These calculated values have been blurred a little, so none is exact

crystal  system  theory  energy gain upon F_O(+1) + In_Hf(0) → F_O–In_Hf(+1) [eV]
m-HfO2  nearest-neighbour pair of F on the O sublattice and In at a site normally held by Hf  approximate HSE06  0.04